# Surrogate-model predictions for real and hypothetical materials (not simulated directly)

Crystal; Space group; Functional; Result
Au2 Ca3 La1; Pmc21, no. 26; ML-r2SCAN; plasma frequency 2.13 eV
As2 In3 S4 Se2 Sn4; P3m1, no. 156; ML-r2SCAN; plasma energy in r2SCAN 2.14 eV
In1 Mg1 Sc1 Zn1; Pmmm, no. 47; ML-r2SCAN; plasma frequency 5.10 eV
Al1 Ga3 Y3; Cmcm, no. 63; ML-r2SCAN; plasma frequency 2.74 eV
Pr8CoGa3; P63mc; ML-r2SCAN; plasma frequency 1.00 eV
YMn2MoN; Cm; ML-r2SCAN; plasma frequency 1.94 eV
Au6 In2 Sr1 Zn2; C2/m, no. 12; ML-r2SCAN; plasma frequency 5.45 eV
Co1 N1 Ti1; P4/nmm, no. 129; ML-r2SCAN; plasma frequency 3.44 eV
Co7 Ga4 Ir7 Zn4; Fdd2, no. 43; ML-r2SCAN; plasma frequency 3.22 eV
Ag1 Ga1 Se2; Pmn21, no. 31; ML-r2SCAN+rVV10, from the Fermi surface; mean plasma frequency 0.42 eV
AcTiS3; R-3; ML-r2SCAN; plasma frequency 0.60 eV
Ag1 Au1 Ca2; P4/mmm, no. 123; ML-r2SCAN; plasma frequency 6.37 eV
CuAu5Zn2; R3m; ML-r2SCAN; plasma frequency 7.71 eV
Ag1 Ni1 Sn6; R-3, no. 148; ML-r2SCAN; plasma frequency 5.49 eV
Al2 Ga1 La2 Ru2; C2/m, no. 12; ML-r2SCAN; plasma frequency 3.00 eV
Cr5 Hf1 Ir6; Immm, no. 71; ML-r2SCAN; plasma frequency 3.13 eV